These calculated values have been blurred a little, so none is exact

## HfO2 (P2_1/c), Ti hopping between interstitial positions, monoclinic, charge state +2
approximate r2SCAN results
remark: If the spin changes on the way, to 2 unpaired electrons, the barrier in r2SCAN could be as low as 2.66 eV; If the spin changes on the way, to 2 unpaired electrons, the barrier in HSE06 could be as low as 2.61 eV
migration barrier (along [1 0 1]): 3.54 eV

## alpha-Al2O3 (R-3c), pair made of La at the Al position and an O vacancy (LaAl–VO)
approximate HSE06 results
binding energy (positive if they attract) (La_Al(0) + v_O(-1) → La_Al–v_O(-1)): 1.89 eV

## 4H-SiC, pair made of Cl at the C position and N at the C position (ClC–NC)
approximate HSE06 results
transition level above valence band (+1/0): 2.93 eV

## beta-Si3N4, pair made of B at the Si position and Hf at the Si position (BSi–HfSi)
approximate HSE06 results
remark: some electrons of B_Si–Hf_Si(-2) may be the host's own
binding energy (positive if they attract) (B_Si(-1) + Hf_Si(-1) → B_Si–Hf_Si(-2)): -0.06 eV

## beta-Ga2O3, pair made of C at the O position and C at the O position (CO–CO)
approximate HSE06 results
remark: the host may rearrange around C_O(+2)
binding energy (positive if they attract) (C_O(0) + C_O(+2) → C_O–C_O(+2)): 3.32 eV

## monoclinic ZrO2, pair made of Ca at the Zr position and Ge at the Zr position (CaZr–GeZr)
approximate HSE06 results
remark: the host may rearrange around Ca_Zr–Ge_Zr(0); the host may rearrange around Ca_Zr(0)
binding energy (positive if they attract) (between neutral defects): 0.89 eV

## wurtzite AlN (P6_3mc), pair made of Y at the Al position and a N self-interstitial (Y_Al–N_i)
approximate HSE06 results
binding energy (positive if they attract) (Y_Al(0) + N_i(-1) → Y_Al–N_i(-1)): 0.32 eV

## rhombohedral perovskite AlLaO3, pair made of Sr at the La position and an O vacancy (SrLa–VO)
approximate HSE06 results
transition level above valence band (0/-1): 3.97 eV